Crystal  Functional  Remark  Result
amorphous Cr84Zr16 oxynitride with 68% N  ML-r²SCAN+rVV10  a learned potential made the glass  formation energy E$_{f}$ -1.23 eV per atom
amorphous Ti62Al28Ta10 oxide  ML-r²SCAN  a learned potential made the glass  low-frequency dielectric constant 21.5